Estimates, from a fitted model

Each compound, then its ML-estimated bulk modulus [gigapascals]
Co₂LiBr₄ (space group #227): 26
NbYb₂B₃: 140
ErPH₄O₅: 52
AlGeO: 80
Cr3TaN: 250
Mg₀.₇₇Fe₀.₂₃O: 160
Ca₂N₃: 76
Mg₀.₅₂Fe₀.₄₈O (space group #225): 160